These calculated values have been blurred a little, so none is exact

Q: What does approximate r²SCAN give for Pt migration by the interstitial mechanism in BeO [P63mc] (wurtzite, charge 0)?
A: The E_mig within the (0 0 1) plane is 1.27 eV.

Q: What does approximate r²SCAN give for zinc hopping between interstitial positions in aluminum(III) oxide [C2/m, No. 12] (θ-phase, q=+2)?
A: The migration energy along [0 1 0] is 0.5 eV.

Q: What does approximate r²SCAN give for vanadium hopping between interstitial positions in germanium(IV) oxide [P3_121, No. 152] (α-quartz, q=+2, unpaired electrons: 3)?
A: The migration energy along [0 0 1] is 0.41 eV.

Task: estimate the approximate HSE result for arsenic hopping between interstitial positions in red copper oxide [Pn-3m, No. 224] (cuprite, q=-1) (remark: The lowest form's or the saddle's largest moves, in the smaller cell and then in HSE06, add up to over 0.8 Å, so HSE06's value is less sure).
Answer: energy barrier for three-dimensional migration 1.09 eV

Task: estimate the approximate HSE result for H migration by the interstitial mechanism in SiO2 [P3221] (α-quartz, charge +1).
Answer: migration energy along [0 0 1] 0.2 eV

Task: estimate the approximate r²SCAN result for vacancy-mediated phosphorus diffusion on the silicon sublattice in nickel monosilicide [Pnma, No. 62] (orthorhombic).
Answer: barrier to migration along, but not necessarily only along, [0 1 0] 0.55 eV

Q: What does approximate r²SCAN give for calcium hopping between interstitial positions in yttrium aluminium garnet [Ia-3d, No. 230] (garnet, q=+2)?
A: The energy barrier for three-dimensional migration is 1.66 eV.

Task: estimate the approximate HSE result for vacancy-mediated oxygen diffusion on the silicon sublattice in carborundum [F-43m, No. 216] (3C, q=-2, unpaired electrons: 2) (remark: If the spin changes on the way, to 0 unpaired electrons, the barrier in r2SCAN could be as low as 6.79 eV; If the spin changes on the way, to 0 unpaired electrons, the barrier in HSE06 could be as low as 6.85 eV; In r2SCAN, in the smaller cell, this record's own spin lies at only 7.41 eV at the highest saddle of the path with 0 unpaired electrons).
Answer: energy barrier for three-dimensional migration 7.82 eV

Task: estimate the approximate r²SCAN result for La migration by the vacancy mechanism in GaN [P63mc] (wurtzite, on Ga's site, paired with a vacancy of Ga, charge -3).
Answer: E_mig within the (0 0 1) plane 2.74 eV

Task: estimate the approximate r²SCAN result for vacancy-mediated platinum diffusion on the tantalum sublattice in tantalum(IV) carbide [Fm-3m, No. 225] (rock-salt) (remark: The search reached its limit of time before it had tried every likely hop, so a lower path is likelier than usual; The lowest form has the vacancy as far from the guest as the definition allows, so they may repel, and be kept together only by the definition).
Answer: energy barrier for three-dimensional migration 3.44 eV

Task: estimate the approximate r²SCAN result for Zn migration by the interstitial mechanism in Si2N2O [Cmc21] (orthorhombic, charge +2).
Answer: migration energy along [0 0 1] 0.4 eV

Q: What does approximate r²SCAN give for vacancy-mediated nickel diffusion on the cadmium sublattice in cadmium(II) telluride (q=-2, unpaired electrons: 2)?
A: The energy barrier for three-dimensional migration is 1.12 eV.

Task: estimate the approximate r²SCAN result for beryllium hopping between interstitial positions in germanium (q=+2).
Answer: energy barrier for three-dimensional migration 0.12 eV

Q: What does approximate r²SCAN give for vacancy-mediated nitrogen diffusion on the oxygen sublattice in strontium titanium trioxide [I4/mcm, No. 140] (tetragonal, q=+1) (remark: The test that the top is a first-order saddle didn't settle)?
A: The energy barrier for three-dimensional migration is 1.48 eV.

Task: estimate the approximate HSE result for oxygen hopping between interstitial positions in elemental silicon (q=0) (remark: At the highest saddle the closed shell isn't the lowest electronic state).
Answer: energy barrier for three-dimensional migration 3.1 eV

Task: estimate the approximate r²SCAN result for gold hopping between interstitial positions in zirconium(IV) silicate [I4_1/amd, No. 141] (zircon-type, q=+1).
Answer: migration energy along [0 0 1] 0.07 eV

Task: estimate the approximate r²SCAN result for Ge migration by the vacancy mechanism in Rh [Fm-3m] (fcc, on Rh's site, paired with a vacancy of Rh).
Answer: energy barrier for three-dimensional migration 1.16 eV

Task: estimate the approximate r²SCAN result for Mg migration by the vacancy mechanism in GaP [F-43m] (zinc-blende, on Ga's site, paired with a vacancy of Ga, charge -4) (remark: The guest and the vacancy have formal charges of one sign, so they may repel, and be kept together only by the definition; In r2SCAN a form with the empty site further from the guest, or the host further rearranged, lies up to 0.3 eV below the lowest compact form; The r2SCAN search in 216 sites also met a path whose top is at only about 1.8 eV).
Answer: energy barrier for three-dimensional migration 1.88 eV

Task: estimate the approximate r²SCAN result for Ga migration by the vacancy mechanism in NiSi2 [Fm-3m] (fluorite-type, on Ni's site, paired with a vacancy of Ni) (remark: In r2SCAN the search met a form with two or more host atoms on other elements' sites, 3.3 eV under the path's top; The r2SCAN search in 96 sites also met a path whose top is at only about 3.0 eV).
Answer: energy barrier for three-dimensional migration 3.41 eV

Q: What does approximate HSE give for Ag migration by the interstitial mechanism in YF3 [Pnma] (orthorhombic, charge 0, unpaired electrons: 1)?
A: The migration energy along [0 1 0] is 0.42 eV.

Q: What does approximate HSE give for As migration by the interstitial mechanism in AlN [P63mc] (wurtzite, charge -1)?
A: The energy barrier for three-dimensional migration is 2.16 eV.

Q: What does approximate r²SCAN give for Pd migration by the interstitial mechanism in SnO [P4/nmm] (tetragonal, charge 0)?
A: The E_mig within the (0 0 1) plane is 1.31 eV.

Q: What does approximate HSE give for molybdenum hopping between interstitial positions in hafnium(IV) oxide [Pca2_1, No. 29] (polar orthorhombic, q=+2) (remark: If the spin changes on the way, to 2 unpaired electrons, the barrier in r2SCAN could be as low as 2.79 eV; If the spin changes on the way, to 2 unpaired electrons, the barrier in HSE06 could be as low as 2.98 eV)?
A: The migration energy along [1 0 0] is 2.94 eV.

Q: What does approximate HSE give for hydrogen hopping between interstitial positions in boron nitride [P6_3/mmc, No. 194] (hexagonal, q=-1)?
A: The E_mig within the (0 0 1) plane is 0.11 eV.

Q: What does approximate r²SCAN give for fluorine hopping between interstitial positions in diindium trioxide [Ia-3, No. 206] (bixbyite, q=-1)?
A: The energy barrier for three-dimensional migration is 1.87 eV.

Q: What does approximate r²SCAN give for C migration by the interstitial mechanism in TiSi2 [Fddd] (C54)?
A: The migration energy along [1 0 0] is 1.06 eV.

Q: What does approximate r²SCAN give for hafnium hopping between interstitial positions in aluminium arsenide (q=+1, unpaired electrons: 3) (remark: If the spin changes on the way, to 1 unpaired electrons, the barrier in r2SCAN could be as low as 1.39 eV)?
A: The energy barrier for three-dimensional migration is 2.11 eV.

Q: What does approximate HSE give for ruthenium hopping between interstitial positions in titanium(IV) oxide [I4_1/amd, No. 141] (anatase, q=+4, unpaired electrons: 2)?
A: The energy barrier for three-dimensional migration is 1.37 eV.

Q: What does approximate HSE give for vacancy-mediated hafnium diffusion on the zirconium sublattice in zirconium(IV) oxide [P2_1/c, No. 14] (monoclinic, q=-4)?
A: The migration energy along [0 0 1] is 2.67 eV.

Task: estimate the approximate r²SCAN result for nitrogen hopping between interstitial positions in lanthanum sesquioxide [P-3m1, No. 164] (hexagonal, q=-3).
Answer: E_mig within the (0 0 1) plane 0.9 eV

Task: estimate the approximate r²SCAN result for phosphorus hopping between interstitial positions in scandium sesquioxide [Ia-3, No. 206] (bixbyite, q=+5) (remark: r2SCAN's barrier changed by -0.66 eV from the smaller supercell to the larger, so it may not be converged in the cell's size).
Answer: energy barrier for three-dimensional migration 2.07 eV

Task: estimate the approximate r²SCAN result for hafnium hopping between interstitial positions in tungsten(IV) selenide [P6_3/mmc, No. 194] (bulk 2H, q=+2, unpaired electrons: 2) (remark: r2SCAN's barrier changed by -0.15 eV from the smaller supercell to the larger, so it may not be converged in the cell's size).
Answer: E_mig within the (0 0 1) plane 0.47 eV